Estimates for ideal, clean interfaces

{"formula": "tetragonal Pt₂Si(100)/orthorhombic CaSnO₃(001)", "xc": "ML-r2SCAN+rVV10", "remark": "this method failed a lab check: work of separation", "interface separation energy [J/m²]": 1.81}
{"formula": "face-centered cubic Au(111)/cubic LaB₆(111)", "xc": "ML-r2SCAN+rVV10", "interface separation energy [J/m²]": 1.86}
{"formula": "body-centered cubic Li(110)/B32 LiGa(111)", "xc": "ML-r2SCAN+rVV10", "interface separation energy [J/m²]": 1.13}
{"formula": "cubic CoCr₂O₄(111)/loellingite FeAs₂(010)", "xc": "ML-r2SCAN+rVV10", "interface separation energy [J/m²]": 1.16}
{"formula": "cubic TiRu(100)/rhombohedral Ti₂O₃(0001)", "xc": "ML-r2SCAN+rVV10", "interface separation energy [J/m²]": 2.79}
{"formula": "orthorhombic SrSn(010)/orthorhombic LaRh(001)", "xc": "ML-r2SCAN+rVV10", "interface separation energy [J/m²]": 1.1}
{"formula": "tetragonal SnO₂(100)/rhombohedral Ga₃PO₇(112̄0)", "xc": "ML-r2SCAN+rVV10", "interface separation energy [J/m²]": 1.29}
{"formula": "Fm-3m ZrN(100) on P63/mmc WS2(0001)", "xc": "ML-r2SCAN+rVV10", "remark": "this method failed a lab check: work of separation", "interface separation energy [J/m²]": 0.95}
{"formula": "cubic ScN(100)/SiO₂(001) [P4₁2₁2]", "xc": "ML-r2SCAN+rVV10", "interface separation energy [J/m²]": 1.9}
{"formula": "cubic ScPd₃(100)/orthorhombic Ti₆Ge₅(010)", "xc": "ML-r2SCAN+rVV10", "interface separation energy [J/m²]": 3.29}
{"formula": "t-ZrO₂(001)/cubic CsBr(110)", "xc": "ML-r2SCAN+rVV10", "interface separation energy [J/m²]": 0.41}
{"formula": "hexagonal SrAgP(0001)/rhombohedral NiCl₂(0001)", "xc": "ML-r2SCAN+rVV10", "interface separation energy [J/m²]": 0.54}
{"formula": "cubic LaSb(100)/tetragonal TiAl(110)", "xc": "ML-r2SCAN+rVV10", "interface separation energy [J/m²]": 1.53}
{"formula": "hexagonal AuSn(101̄0)/orthorhombic CrB(010)", "xc": "ML-r2SCAN+rVV10", "interface separation energy [J/m²]": 2.66}
{"formula": "cubic LaH₂(110)/CrSi2-type NbGe₂(101̄0)", "xc": "ML-r2SCAN+rVV10", "interface separation energy [J/m²]": 2.05}
{"formula": "NaCl-type NdN(100)/trigonal Tm₂O₂S(011̄1)", "xc": "ML-r2SCAN+rVV10", "interface separation energy [J/m²]": 1.56}